Co13Pd3 (R3m) was studied in ML-r²SCAN, where its abs((N_↑ − N_↓)/(N_↑ + N_↓)) at EF equals 68.1 %.
Pr₂Zn₁₇ (No. 166) was studied in ML-r²SCAN, where its ε″ (interband, 1.25 eV) equals 34.4.
MgTiPtIn (No. 99) was studied in ML-r²SCAN, where its modulus of elasticity in tension equals 119 GPa.
Within ML-r²SCAN shifted to the HSE06 gap, Li₄BiScO₆ (No. 5) is found to have a direct absorption onset at α = 10 μm⁻¹ of 4.30 eV.
Within ML-r²SCAN shifted to the HSE06 gap, RbK2LaF6 (R3) is found to have a predicted energy difference ΔE (absorption onset minus band gap) of 0.212 eV.
Within ML-r²SCAN, Li₂InAuO₁₂ (No. 161) is found to have a maximum thickness-mode electromechanical coupling coefficient k_t² of 1.91 %.
Within ML-r²SCAN, Fe₆PGe (No. 123) is found to have a lowest plasmon energy of 19.7 eV.
Within ML-r²SCAN, Ca4Mg(CN2)4F2 (P21/c) is found to have a constant-volume specific heat (Cv, 298 K) of 0.851 J g⁻¹ K⁻¹.